Machine-learning estimates, not calculations

{"compound": "monoclinic HfO2", "space_group": "P21/c", "system": "nearest-neighbor pair of a Li atom at an interstitial site and an extra, interstitial Cu atom", "method": "estimated HSE06", "remark": "shallow levels aren't counted", "thermodynamic charge transition level (+4/+3) from the valence band [eV]": 0.46}